Rough figures, taken from calculations and perturbed at random.

Estimated unrelaxed interfacial separation energy per unit area for crystalline MoScN2 on amorphous HfO2 with 7 O/nm² between them (remark: a learned potential made the glass) (approximate DFT (r2SCAN)): 3.35 J/m^2.
For CoNi on amorphous ZrO2 (remark: a learned potential made the glass), we find the approximate DFT (r2SCAN) unrelaxed interfacial separation energy per unit area to be about 2.23 J/m^2.
With the approximate DFT (r2SCAN) functional, the unrelaxed interfacial separation energy per unit area for crystalline Hf3WN4 on amorphous HfO2 with 2 O/nm² between them (remark: a learned potential made the glass) works out to 4.56 J/m^2.
When 1L SnS2 on a Cu(100) electrode (remark: the sheet didn't stay whole) is treated with approximate r2SCAN+rVV10, the unrelaxed separation energy per unit area is 4.4 J/m^2.
In the case of the interface between crystalline Ir and ZrO2, with 2 O/nm² at the interface (remark: a learned potential made the glass), the unrelaxed interfacial separation energy per unit area from approximate DFT (r2SCAN) is 2.5 J/m^2.
